These calculated values have been blurred a little, so none is exact

α-quartz SiO2, Zr_Si-Zr_Si complex by approximate HSE06 -> depth of the +1/0 level below the CBM 7.07 eV
h-BN (P63/mmc), Si in place of one B atom beside a N_B substitution by approximate HSE06 (remark: the host may rearrange around N_B–Si_B(0); the host may rearrange around N_B–Si_B(-1)) -> energy of the 0/-1 transition below the conduction band bottom 1.73 eV
β-Ga2O3 (C2/m), Hf_Ga substitutional defect paired with N on the O sublattice at nearest-neighbour distance by approximate HSE06 -> transition level below conduction band (+3/+2) 3.39 eV
zircon, ZrSiO4, P at a Si site beside Al at a Si site by approximate HSE06 -> +1/0 thermodynamic level below the CBM 6.43 eV
cubic Y2O3 (Ia-3), nearest-neighbour configuration of the H_i defect and one O atom in an interstitial position by approximate HSE06 -> ε(+1/-1) measured down from the conduction band edge 3.82 eV
hexagonal GaN, interstitial Ga by approximate HSE06 -> +3/+2 transition level relative to the CBM (downward) 1.1 eV
bulk 2H-WSe2, first-neighbour pair formed by a single Nb atom replacing W and substitutional P on the Se site by approximate HSE06 -> 0/-1 level below the conduction band minimum 1.49 eV
monoclinic HfO2, Ba on Hf's site next to In on Hf's site by approximate HSE06 (remark: the host may rearrange around Ba_Hf–In_Hf(-1)) -> E_C − ε(-1/-3) 3.95 eV
HfZrO4 (Pc), Si_Hf substitutional defect paired with one Sc atom in place of a host Hf atom at nearest-neighbour distance, an ordered alloy by approximate HSE06 (remark: the host may rearrange around Sc_Hf–Si_Hf(+1)) -> CBM-referenced depth of ε(+1/0) 5.21 eV
diamond cubic Si (Fd-3m), P on the Si site paired with P replacing a Si atom by approximate HSE06 -> CBM-referenced depth of ε(+2/+1) 0.51 eV
monoclinic ZrO2 (P21/c), complex of N in place of one O atom and a F atom at an interstitial site by approximate HSE06 (remark: N_O–F_i(0) can rearrange into a lower defect; N_O–F_i can rearrange into a lower defect) -> E_C − ε(0/-2) 2.68 eV
alpha-Al2O3 (R-3c), titanium on the aluminum site beside carbon replacing an oxygen atom by approximate HSE06 -> +3/+1 transition level relative to the CBM (downward) 5.58 eV